# Estimates from a network trained on simulations for real and hypothetical materials

Formula  Space group  Case  Theory  Remark  Result
Se1 Zr1  P4/nmm, no. 129  pair of Se_Zr and Zr_Se antisite defects, charge: 0  ML-r2SCAN  -  formation energy of a close antisite pair 3.82 eV
In0.5Al0.5As/In0.5625Ga0.4375P0.5Sb0.5 on AlAs0.625Sb0.375(110)  -  -  ML-HSE06 + SOC  this method failed a lab check  conduction-band edge of In₀.₅₆₂₅Ga₀.₄₃₇₅P₀.₅Sb₀.₅ above that of In₀.₅Al₀.₅As 0.01 eV
Ba2 Hg1 Se2  Cmm2, no. 35  -  ML-HSE06 with spin-orbit coupling where it matters, averaged at 300 K, over all directions  -  avg. mh* at the HSE06 level 0.72 mₑ
K6O2BrCl  Cmmm  (112) surface  ML-r²SCAN+rVV10  -  E_vac − E_VBM 2.24 eV
Al2 Ni1 O4  Pnma, no. 62  -  ML-r²SCAN+U and HSE06  -  high-frequency relative permittivity 3.47
(010) Au2 C1 Ga1 V1 surface  Pmmn, no. 59  -  ML-r2SCAN  -  work function Φ 4.70 eV
a-SiBaBON (38 at.% Si, 2.6 at.% Ba, 2.6 at.% B, 5.7 at.% O and 51.2 at.% N)  -  -  ML-r2SCAN  a learned potential made the glass  ε(0) 8.7
O16 P2 Sn1 Ta4  Imm2, no. 44  native Ta interstitial  ML-DD-RSH-CAM  further charges may be stable  (0/+) CTL above the VBM 4.41 eV